Surrogate-model predictions

{"compound": "TiN(001)–In2O3(01−12) (corundum structure) interface", "method": "estimated r²SCAN+rVV10", "remark": "this method failed a lab check: a work of adhesion's change between two substrates", "work of interfacial separation per unit area [J m-2]": 2.18}
{"compound": "Pca21 CoAsS(100) on I-4 Cu2ZnSnS4(100)", "method": "estimated r²SCAN+rVV10", "interface separation energy [J m-2]": 1.03}
{"compound": "Fm-3m Rb2Se(111) on Cmcm Ta3N5(110)", "method": "estimated r²SCAN+rVV10", "interface separation energy [J m-2]": 0.61}
{"compound": "Pm-3m LaPd3(100) on Pnma Sr2Sn(001)", "method": "estimated r²SCAN+rVV10", "remark": "this method failed a lab check: work of separation", "interface separation energy [J m-2]": 2.21}
{"compound": "Ni(111) on a δ-NbN(100) substrate", "method": "estimated r²SCAN+rVV10", "interface separation energy [J m-2]": 2.97}
{"compound": "VNi3(101) on a Li2S(111) substrate", "method": "estimated r²SCAN+rVV10", "remark": "this method failed a lab check: work of separation", "interface separation energy [J m-2]": 1.29}
{"compound": "PtTe2(0001) on a W2C(101) substrate", "method": "estimated r²SCAN+rVV10", "interface separation energy [J m-2]": 2.21}
{"compound": "TiH2(101) on a ThNi2(0001) substrate", "method": "estimated r²SCAN+rVV10", "interface separation energy [J m-2]": 2.95}
{"compound": "Hf(10-11) on a Fe3O4(110) substrate", "method": "estimated r²SCAN+rVV10", "interface separation energy [J m-2]": 3.67}
{"compound": "Co2MnSi(111) on a BaF2(111) substrate", "method": "estimated r²SCAN+rVV10", "remark": "this method failed a lab check: work of separation", "interface separation energy [J m-2]": 0.73}
{"compound": "Fm-3m TiN(100) on Pm-3m Ni3Ge(110)", "method": "estimated r²SCAN+rVV10", "interface separation energy [J m-2]": 2.8}
{"compound": "LaPd3(100) on a NbSb2(20-1) substrate", "method": "estimated r²SCAN+rVV10", "interface separation energy [J m-2]": 2.51}
{"compound": "Fm-3m HgF2(110) on Pnma LaFeO3(100)", "method": "estimated r²SCAN+rVV10", "interface separation energy [J m-2]": 2.03}
{"compound": "R-3m MoB2(01-12) on P42/mnm ZnF2(100)", "method": "estimated r²SCAN+rVV10", "remark": "this method failed a lab check: work of separation", "interface separation energy [J m-2]": 1.07}
{"compound": "Cu2SnTe3(010) on a Rb2SnCl6(100) substrate", "method": "estimated r²SCAN+rVV10", "remark": "this method failed a lab check: work of separation", "interface separation energy [J m-2]": 0.15}
{"compound": "SnF3(100) on an InP(110) substrate", "method": "estimated r²SCAN+rVV10", "interface separation energy [J m-2]": 0.53}